# Output of a DFT surrogate for materials that may not exist

SrAuSeF (space group Cmme), at 300 K / ML-r2SCAN / phonon thermal conductivity (κ_ph) 1.43 W/(m K)
Hf4BiZn (space group #229) / ML-r2SCAN / absorption cross section per unit volume of a small sphere in water from 700 to 1350 nm 5.09 μm²/μm³